Estimated by a model fitted to DFT

Calculations on P42/mnm RuO2(100) on F-43m CdTe(100) with ML-r2SCAN+rVV10 (remark: this method failed a lab check: work of separation) yield a separation work of 0.76 J m⁻².
With ML-r2SCAN+rVV10, we obtain for the cubic PbSe(100)/hexagonal CdSe(10-10) interface a separation work of 0.4 J m⁻².
Calculations on the tetragonal CoPt(001)/orthorhombic InGaN2(010) [wurtzite (10-10)] interface with ML-r2SCAN+rVV10 (remark: this method failed a lab check: work of separation) yield a separation work of 2.69 J m⁻².
With ML-r2SCAN+rVV10, we obtain for the cubic Co2FeAl(100)/orthorhombic SrNbO3(010) interface a separation work of 4.1 J m⁻².
Calculations on the cubic Ir(110)/hexagonal YbSi2(10-11) interface with ML-r2SCAN+rVV10 yield a separation work of 4.67 J m⁻².
Calculations on I41md TaP(001) on Pnma HfSi(001) with ML-r2SCAN+rVV10 yield a separation work of 4.08 J m⁻².
With ML-r2SCAN+rVV10, we obtain for the hexagonal Lu(0001)/orthorhombic W2C(101) interface a separation work of 4.58 J m⁻².
Calculations on Fm-3m TbTe(100) on C2/m BiSe2(10-1) with ML-r2SCAN+rVV10 (remark: this method failed a lab check: work of separation) yield a separation work of 1.16 J m⁻².
With ML-r2SCAN+rVV10, we obtain for the cubic PaAs(100)/cubic HoRh(111) interface a separation work of 3.01 J m⁻².
Calculations on the rhombohedral Ti2O3(11-20)/hexagonal NbN(10-10) interface with ML-r2SCAN+rVV10 yield a separation work of 2.47 J m⁻².
With ML-r2SCAN+rVV10, we obtain for the tetragonal MnPd(110)/hexagonal LaZn5(10-10) interface a separation work of 2.9 J m⁻².
Calculations on the cubic TiRe(111)/rhombohedral B6P(0001) interface with ML-r2SCAN+rVV10 (remark: this method failed a lab check: work of separation) yield a separation work of 4.2 J m⁻².
Calculations on the hexagonal MoSe2(0001)/orthorhombic CaSnO3(001) interface with ML-r2SCAN+rVV10 yield a separation work of 0.4 J m⁻².
With ML-r2SCAN+rVV10, we obtain for the hexagonal BeO(10-10)/cubic RbMnF3(100) interface a separation work of 1.26 J m⁻².
Calculations on the tetragonal Nb4O5(100)/orthorhombic CrB(111) interface with ML-r2SCAN+rVV10 yield a separation work of 3.54 J m⁻².
With ML-r2SCAN+rVV10, we obtain for the tetragonal LaCuOS(102)/cubic LiBr(100) interface a separation work of 0.75 J m⁻².
Calculations on the tetragonal NbPd3(101)/cubic LaNi2(111) interface with ML-r2SCAN+rVV10 yield a separation work of 3.3 J m⁻².
With ML-r2SCAN+rVV10, we obtain for Sb(0001) deposited on Ta2B(101) (remark: this method has passed no lab check, and failed one on pairs that react) an ideal work of separation (W_sep) of 2.36 J m⁻².
Calculations on Fm-3m Th(110) on Fddd TiGe2(001) with ML-r2SCAN+rVV10 yield a separation work of 2.37 J m⁻².
Calculations on R-3m B13C2(01-12) on P63/mmc Mg(0001) with ML-r2SCAN+rVV10 yield a separation work of 2.79 J m⁻².
With ML-r2SCAN+rVV10, we obtain for the tetragonal WSi2(001)/rhombohedral Ti5Al2C3(0001) interface a separation work of 4.7 J m⁻².
With ML-r2SCAN+rVV10, we obtain for Pm-3m ScAl3(111) on Pm-3m Ni3Si(111) a separation work of 3.46 J m⁻².
With ML-r2SCAN+rVV10, we obtain for the rhombohedral MoS2(0001)/cubic C(111) interface a separation work of 0.9 J m⁻².
Calculations on the cubic Ba3SnO(110)/trigonal SnS2(0001) interface with ML-r2SCAN+rVV10 (remark: this method failed a lab check: work of separation) yield a separation work of 0.99 J m⁻².